None of the values below was calculated or measured; each is a machine-learned estimate of what the named method would yield. Some random noise has been added.

For the segregation energy (best interface site versus semiconductor bulk, negative values favour pile-up) for Sn substituting for Si at the interface between amorphous Hf0.6Mg0.4O1.6 and Si(001) (remark: an idealized interface; a learned potential made the glass), the ML-r2SCAN value is about -0.3 eV.
Note that the ML-r2SCAN segregation energy (negative when the best interface site is more stable than a site inside the semiconductor) for interstitial Zn sitting between the Ti2Pd film and the Si(110) surface (remark: an idealized interface) is -2.4 eV.
The table lists the ML-r2SCAN interface segregation energy (lowest-energy interface site minus semiconductor bulk site) for the B-on-Ge substitution at the interface of Ge(001) with an overlayer of Rh (remark: an idealized interface) as about -0.6 eV.
Note that the ML-r2SCAN segregation energy (dopant energy at the best interface site minus that inside the semiconductor) for substitutional C on the Si site where GdSi2 meets Si(001) (remark: an idealized interface) is -1.11 eV.
Using ML-r2SCAN, we find that the segregation energy (dopant energy at the best interface site minus that inside the semiconductor) for Zn on a host lattice site at the SiGe(110) face beneath a layer of NbGe2 (remark: an idealized interface) is -1.05 eV.
For Ca on SiGe(001) with a substitutional Te atom at the interface (remark: an idealized interface), ML-r2SCAN gives the interface segregation energy as -3.2 eV.
Our ML-r2SCAN estimate of the segregation energy (final minus initial energy as the dopant leaves the semiconductor interior for the best interface site) for the Hf interstitial at the interface of Ru on SiGe(110) (remark: an idealized interface) is -3.97 eV.
The segregation energy (best interface site versus semiconductor bulk, negative values favour pile-up) that ML-r2SCAN assigns to a single W interstitial at the interface of Si(110) with an overlayer of Ni3Ge (remark: an idealized interface) is -2.30 eV.
We report the ML-r2SCAN segregation energy per dopant atom for substitutional P sitting between the NiSi2 film and the Ge(111) surface (remark: an idealized interface) as about -0.74 eV.
Evaluating the interfacial segregation energy (energy at the preferred interface site, taking the semiconductor interior as zero) for Be substituting for Ge at the boundary between Ge(001) and a film of amorphous HfO2 (remark: an idealized interface; a learned potential made the glass) with ML-r2SCAN gives -2.3 eV.
